Machine-learning estimates, not calculations

Q: What does surrogate HSE06 give for substitutional F on the O site adjacent to interstitial O in monoclinic ZrO2 (P21/c)?
A: The pair binding energy at total charge -1 is 1.12 eV.

Task: estimate the ML-predicted r2SCAN result for Pt migration by the vacancy mechanism in ZrN (Fm-3m) (rock-salt, on N's site, paired with a vacancy of N).
Answer: migration barrier 3.89 eV